Rough figures, taken from calculations and perturbed at random

| crystal | space group | system | method | remark | result |
|---|---|---|---|---|---|
| c-BAs | - | Be on B's site next to interstitial H | approximate HSE06 | - | transition level above valence band (0/-2) 1.42 eV |
| α-quartz SiO2 | - | Mg_Si-P_Si pair | approximate HSE06 | the host may rearrange around Mg_Si–P_Si(+1) | distance of the +1/0 level below the conduction band 6.51 eV |
| monoclinic HfO2 | - | single Sc atom replacing Hf adjacent to the La-on-Hf substitution | approximate HSE06 | - | binding energy at E_F = mid-gap -0.37 eV |
| α-Al2O3 | R-3c | first-neighbour pair formed by a vacancy left by a missing O atom and one N atom in place of a host O atom | approximate HSE06 | - | transition level above valence band (0/-1) 4.45 eV |
| monoclinic ZrO2 | P21/c | Cl substituting for O as a nearest neighbour of one Ca atom in place of a host Zr atom | approximate HSE06 | the host may rearrange around Ca_Zr(0) | E_B (neutral) 3.99 eV |
| β-Si3N4 | - | Al at a site normally held by Si and an interstitial H atom side by side | approximate HSE06 | - | binding energy (positive if they attract) (between neutral defects) 4.38 eV |
| AlN | P63mc | silicon hopping via vacancies, wurtzite, on Al's site, paired with a vacancy of Al, charge -2 | approximate r2SCAN | - | migration barrier (within the (0 0 1) plane) 2.87 eV |
| cubic BN | - | beryllium substituting for boron next to magnesium replacing a boron atom | approximate HSE06 | - | binding energy (positive if they attract) (Fermi level at the valence band's top) 0.9 eV |